compound  space group  functional  unscreened plasma energy of free electrons [eV]
NbRh6Sn  P-1, No. 2  ML-DFT (r2SCAN)  3.5
SrSn4  P4/nbm  ML-DFT (r2SCAN)  4.8
ScZn4Al8  I4/mmm, No. 139  ML-DFT (r2SCAN)  5.7
KGdCu2P2  P-3m1, No. 164  ML-DFT (r2SCAN)  1.8